These calculated values have been blurred a little, so none is exact

Within approximate HSE06, Al on La's site next to N on O's site in hexagonal La2O3 [P-3m1] is found to have a pair binding energy (Al_La (q = 0) + N_O (q = -1) → (Al_La-N_O) (q = -1), energy released on pairing) of 0.07 eV.
Al on Y's site next to Hf on Y's site in cubic Y2O3 [Ia-3] was studied in approximate HSE06, where its pair binding energy (Al_Y (q = 0) + Hf_Y (q = +1) → (Al_Y-Hf_Y) (q = +1), energy released on pairing) equals 0.2 eV.